Learned estimates of DFT results for real and hypothetical materials

Compound	Symmetry	Theory	Result
RbSi2(AsO4)3	#167	ML-r2SCAN	hole mass 2.93 m_e
Sr2CaF6 (strontium calcium fluoride)	#151	ML-r2SCAN+rVV10	hole mass 9.4 m_e
SrBi2HfO6	R3	ML-r2SCAN+U, averaged at 300 K	mean hole mass 5.7 mₑ
Ra2MgRhS6	C2/m	ML-r2SCAN	hole mass 1.68 m_e
NaKTiF6	P-31c	ML-r2SCAN	hole mass 37 m_e
Na5SrNbAs4	Cc	ML-r2SCAN	hole mass 2.22 m_e
AgPdCrO4 (silver palladium chromium oxide)	#62	ML-r2SCAN+U	hole mass 3.3 m_e
LiNpTa2At2Cl10	#82	ML-r2SCAN+rVV10	hole mass 20.1 m_e
Rb9ZnCd2H15 (rubidium zinc cadmium hydride)	#11	ML-r2SCAN	hole mass 3.6 m_e
Be2GeTe4	#121	ML-HSE06+SOC	hole mass 0.37 m_e
CrBaSnTaO6	#216	an ML model of a calculation of effective masses (r2SCAN on HSE06's structure, without spin-orbit coupling)	mean hole mass 1.40 mₑ
Ba6PdSe5	C2/m	ML-r2SCAN+rVV10	hole mass 2.49 m_e
Zn2Fe2OSe2F2	#139	ML-r2SCAN	hole mass 4.4 m_e
H14C7IBrO3	Pmn21	ML-r2SCAN+rVV10	hole mass 5.0 m_e
Y4Ti3In2W3O24	#5	ML-r2SCAN	hole mass 5.8 m_e
CdCuNiF6	C2	ML-r2SCAN+U	hole mass 12.0 m_e